Machine-learning estimates, not calculations

Formula, Symmetry, Case, Functional, Remark, Result
cubic BAs, -, Na on B's site next to Sb on B's site, estimated HSE06, shallow levels aren't counted, energy of the +2/+1 transition below the conduction band bottom 1.64 eV
beta-Ga2O3, C2/m, Li_i-O_i complex, ML-HSE06, -, equilibrium binding energy at mid-gap 0.31 eV
"hafnon, HfSiO4", -, nearest-neighbor pair of Ti in place of one Si atom and Br replacing an O atom, estimated HSE06, -, binding energy associated with Br_O(+2) + Ti_Si(+1) → Br_O–Ti_Si(+3) 0.82 eV
HfZrO4, Pc, "B at a Zr site paired with an Y atom occupying a Zr site, an ordered alloy", estimated HSE06, shallow levels aren't counted, transition level for -2/-4 relative to the VBM 5.5 eV